formula & symmetry & system & method & remark & transition level above valence band (+1/0) [eV] \\
\hline
Nb2Pd3S8 & Pbam & W on Nb's site & ML-r²SCAN with HSE06 band edges & further charges may be stable & 1.02 \\
triclinic LuSc3O6 & P1 & O vacancy defect (v_O) & ML-HSE06 hybrid DFT & further charges may be stable & 4.15 \\
orthorhombic GaAl4P5 & Cmc21 & interstitial Al (Al_i) & ML-HSE06 hybrid DFT & further charges may be stable & 2.40 \\
ZnSnF6 & R-3 & F vacancy & ML-DD-RSH-CAM & further charges may be stable & 8.00 \\